ML-r²SCAN gives trigonal KIn$_{6}$Ta$_{3}$N$_{12}$ (No. 162) a states at Fermi level of 0.24 per eV per atom.